| compound | method | remark | zero-frequency dielectric constant |
|---|---|---|---|
| melt-quenched amorphous GeAsSe (atomic ratio Ge:As:Se = 20:23:57) | ML-r²SCAN | a learned potential made the glass | 9.9 |
| melt-quenched amorphous GeTeSe (atomic ratio Ge:Te:Se = 31:10:59) | ML-r²SCAN | a learned potential made the glass | 9.5 |
| melt-quenched amorphous CoSiOH (atomic ratio Co:Si:O:H = 8:66:3:23, ρ = 1.943 g/cm³) | ML-r²SCAN | a learned potential made the glass | 12.1 |
| melt-quenched amorphous CaSiOH (atomic ratio Ca:Si:O:H = 36:47:7:10, ρ = 1.671 g/cm³) | ML-r²SCAN | a learned potential made the glass | 12.4 |
| melt-quenched amorphous La₂₄.₆Nb₁₁O₆₄.₄ | ML-r²SCAN | a learned potential made the glass | 24.3 |
| melt-quenched amorphous Y₂₁.₂Sc₁₈.₈O₆₀ | ML-r²SCAN | a learned potential made the glass | 19.3 |
| melt-quenched amorphous La₃₁.₂Y₆.₅Ba₂.₈O₅₉.₄ | ML-r²SCAN | a learned potential made the glass | 24.1 |
| amorphous Sb19Ba4S58Se19 | ML-r²SCAN | a learned potential made the glass | 12.9 |
| Se31Si8Te49Ti12 glass | ML-r²SCAN | a learned potential made the glass | 19.5 |
| melt-quenched amorphous SiSbTeS (atomic ratio Si:Sb:Te:S = 10:12:33:45) | ML-r²SCAN | a learned potential made the glass | 18.4 |
| melt-quenched amorphous Si₂₉.₆Ca₈.₄O₅₀.₉N₁₁.₂ | ML-r²SCAN | a learned potential made the glass | 6.85 |
| melt-quenched amorphous SiSeS (atomic ratio Si:Se:S = 41:29:30) | ML-r²SCAN | a learned potential made the glass | 5.99 |
| amorphous W65B14N21 at 2.270 g/cm³ | ML-r²SCAN | a learned potential made the glass | 17.1 |
| amorphous Ge17P10Se25Te48 | ML-r²SCAN | a learned potential made the glass | 18.1 |
| melt-quenched amorphous Al₂₈.₆Lu₆.₁Mg₄.₁La₂O₅₉.₂ | ML-r²SCAN | a learned potential made the glass | 10.4 |
| melt-quenched amorphous Al₂₄.₃La₇.₃Hf₆.₉O₆₁.₄ | ML-r²SCAN | a learned potential made the glass | 13.7 |
| melt-quenched amorphous Ta₂₅.₃Sn₃.₈O₇₀.₉ | ML-r²SCAN | a learned potential made the glass | 18.2 |
| melt-quenched amorphous Nb₁₈.₆Zn₈.₉Ga₆.₉O₆₅.₆ | ML-r²SCAN | a learned potential made the glass | 18.0 |
| amorphous As19Na8Sb49S24 | ML-r²SCAN | a learned potential made the glass | 29.7 |
| melt-quenched amorphous P₂₈.₇Zn₇.₆O₃₁.₈N₃₁.₈ | ML-r²SCAN | a learned potential made the glass | 7.5 |
| amorphous Si94Cu6 oxide | ML-r²SCAN | a learned potential made the glass | 3.94 |
| amorphous Y49Hf27Zr21Si3 oxide | ML-r²SCAN | a learned potential made the glass | 19.7 |
| amorphous Co54Hf46 oxide | ML-r²SCAN | a learned potential made the glass | 17.1 |
| melt-quenched amorphous Te₂₃.₂Nb₇.₇Al₁.₃O₆₇.₇ | ML-r²SCAN | a learned potential made the glass | 24.1 |